Machine-learning estimates for materials that may not exist.

Within ML-DFT-r2SCAN, Y2Ag3SnS6 [C2/m] is found to have a ν of 0.361.
Within ML-DFT-r2SCAN, La1 N1 Sm2 Zn1 [P4/mmm] is found to have a ν of 0.247.